Rough figures, taken from calculations and perturbed at random

Crystal, Symmetry, System, Functional, Remark, Result
ZnO, -, "K(i) in the +1 charge state, wurtzite", approximate HSE06, -, migration barrier (within the (0 0 1) plane) 0.75 eV
SiGe, F-43m, "H interstitial in charge state +1, ordered zinc-blende", approximate HSE06, -, kinetic barrier to long-range diffusion (in all three dimensions) 1 eV
Ga2O3, C2/m, "Mo migration by the interstitial mechanism, β-phase, charge +2, unpaired electrons: 2", approximate r2SCAN, "In r2SCAN a form with the displaced host atom further from the guest, or the host further rearranged, lies up to 0.3 eV below the lowest compact form", migration barrier (along [0 1 0]) 1.7 eV
Cu2O, Pn-3m, "cobalt migration by the interstitial mechanism, cuprite, charge 0, unpaired electrons: 3", approximate HSE06, "The search reached its limit of time before it had tried every likely hop, so a lower path is likelier than usual; Not every hop of the path was converged in the final supercell", rate-limiting migration barrier (in all three dimensions) 0.54 eV
Sc2O3, Ia-3, "migration of interstitial Ga, bixbyite, charge +1", approximate r2SCAN, -, migration energy (in all three dimensions) 1 eV
bixbyite In2O3, -, Sn_In bound to a nearest-neighbour In vacancy in the -2 charge state, approximate r2SCAN, -, long-range migration barrier (in all three dimensions) 2.63 eV
NiSi2, Fm-3m, "Ni-site Mo with an adjacent Ni vacancy, fluorite-type", approximate r2SCAN, "In r2SCAN the search met a form with two or more host atoms on other elements' sites, 2.7 eV under the path's top; The r2SCAN search in 96 sites also met a path whose top is at only about 2.5 eV", migration energy (in all three dimensions) 3.29 eV
SnO2, P42/mnm, "+4 state of diffusing Ge interstitials, rutile", approximate r2SCAN, -, energy barrier for diffusion (excluding formation) (along [0 0 1]) 1.01 eV
Al2O3, R-3c, "C migration by the vacancy mechanism, corundum, on O's site, paired with a vacancy of O, charge 0", approximate HSE06, -, energy barrier for diffusion (excluding formation) (in all three dimensions) 3.46 eV
Y3Al5O12, -, "Ar interstitial with charge 0, garnet", approximate r2SCAN, "In r2SCAN a form with the displaced host atom further from the guest, or the host further rearranged, lies up to 0.5 eV below the lowest compact form", kinetic barrier to long-range diffusion (in all three dimensions) 0.04 eV
CaF2, -, "Cr interstitial [+1], fluorite-type, unpaired electrons: 5", approximate r2SCAN, "r2SCAN's barrier changed by -0.31 eV from the smaller supercell to the larger, so it may not be converged in the cell's size", long-range migration barrier (in all three dimensions) 1.43 eV
ZnS, F-43m, "Br on interstitial sites with charge -1, zinc-blende", approximate r2SCAN, -, kinetic barrier to long-range diffusion (in all three dimensions) 0.87 eV
La2O3, -, "interstitial Ca in charge state +2, hexagonal", approximate r2SCAN, -, diffusion barrier (within the (0 0 1) plane) 1.9 eV
AlAs, F-43m, "N interstitial with charge -1, zinc-blende", approximate r2SCAN, -, activation energy for migration (in all three dimensions) 1.17 eV
CdTe, F-43m, "Al on interstitial sites [+1], zinc-blende", approximate r2SCAN, -, energy barrier for diffusion (excluding formation) (in all three dimensions) 0.62 eV
LaAlO3, R-3c, "mobile interstitial Ti carrying total charge +4, rhombohedral", approximate HSE06, "In r2SCAN a form with the displaced host atom further from the guest, or the host further rearranged, lies up to 0.3 eV below the lowest compact form", migration energy (in all three dimensions) 2.11 eV
Si3N4, P63/m, "interstitial Sb atom in the -1 charge state, β-phase", approximate r2SCAN, -, migration barrier (along [0 0 1]) 0.18 eV
wurtzite GaN, -, Al on the Ga site paired with a Ga vacancy carrying total charge -3, approximate HSE06, -, diffusion barrier (within the (0 0 1) plane) 2.12 eV
silicon, -, diffusing Mo interstitials carrying total charge 0, approximate r2SCAN, "At the highest saddle the closed shell isn't the lowest electronic state; If the spin changes on the way, to 2 unpaired electrons, the barrier in r2SCAN could be as low as 2.26 eV; If the spin changes on the way, to 2 unpaired electrons, the barrier in HSE06 could be as low as 2.20 eV; If the spin changes on the way, to 4 unpaired electrons, the barrier in r2SCAN in the smaller cell could be as low as 2.32 eV", energy barrier for diffusion (excluding formation) (in all three dimensions) 2.73 eV
orthorhombic Si2N2O, -, diffusing Be interstitials [+2], approximate r2SCAN, -, migration barrier (along [0 0 1]) 0.84 eV
BN, -, "Ni interstitial with charge 0, hexagonal", approximate HSE06, -, energy barrier for diffusion (excluding formation) (within the (0 0 1) plane) 0.11 eV
monoclinic HfO2, -, Sc substituting Hf and migrating via a Hf vacancy with charge -5, approximate r2SCAN, "The guest and the vacancy have formal charges of one sign, so they may repel, and be kept together only by the definition", long-range migration barrier (along [0 0 1]) 2.08 eV
InGaAs2, -, "interstitial Sn atoms, q = +2, ordered zinc-blende", approximate r2SCAN, "In r2SCAN a form with the displaced host atom further from the guest, or the host further rearranged, lies up to 0.1 eV below the lowest compact form", kinetic barrier to long-range diffusion (within the (0 0 1) plane) 0.92 eV
GaAs, -, "As-site Se with an adjacent As vacancy [-2], zinc-blende", approximate r2SCAN, -, migration enthalpy (in all three dimensions) 2.79 eV
BeO, -, "Ca_Be + V_Be complex carrying total charge -2, wurtzite", approximate HSE06, -, activation energy for migration (within the (0 0 1) plane) 1.83 eV
GeO2, P42/mnm, "Br_int^-1, rutile", approximate r2SCAN, -, activation energy for migration (in all three dimensions) 1.31 eV
YOF, R-3m, "migration of interstitial Br, rhombohedral, charge -1", approximate r2SCAN, "In r2SCAN a form with the displaced host atom further from the guest, or the host further rearranged, lies up to 0.3 eV below the lowest compact form", migration enthalpy (within the (0 0 1) plane) 0.92 eV
ZrO2, P21/c, "+1 state of F_O with a neighbouring V_O, monoclinic", approximate HSE06, -, migration barrier (within the (1 0 0) plane) 2.75 eV
rock-salt MgO, -, +3 state of F substituting O and migrating via a O vacancy, approximate r2SCAN, "The guest and the vacancy have formal charges of one sign, so they may repel, and be kept together only by the definition", hopping barrier for long-range diffusion (in all three dimensions) 1.13 eV
SiC, P63mc, "helium migration by the interstitial mechanism, 4H, charge 0", approximate r2SCAN, -, hopping barrier for long-range diffusion (within the (0 0 1) plane) 1.9 eV
SrTiO3, -, "interstitial P, q = +5, tetragonal", approximate r2SCAN, -, migration barrier (in all three dimensions) 1.99 eV
ZnTe, F-43m, "+1 state of the interstitial Cl atom, zinc-blende", approximate r2SCAN, "The final single points moved r2SCAN's barrier by -0.15 eV, so it depends on the k-points, or on which electronic state a run finds", energy barrier for diffusion (excluding formation) (in all three dimensions) 0.51 eV